{"formula": "Sc14MgZr", "sg": "Amm2", "xc": "ML-r2SCAN meta-GGA", "free-carrier plasma frequency [eV]": 1.52}
{"formula": "BaCaNb2O6", "sg": "R32", "xc": "ML-r²SCAN, from the Fermi surface", "average Drude plasma frequency [eV]": 4.41}
{"formula": "Zr4Ti3Nb3GePd2", "sg": "Cmcm", "xc": "ML-r2SCAN meta-GGA", "free-carrier plasma frequency [eV]": 2.56}
{"formula": "Pd4Zn3Si", "sg": "I4/mmm", "xc": "ML-r2SCAN meta-GGA", "free-carrier plasma frequency [eV]": 6.83}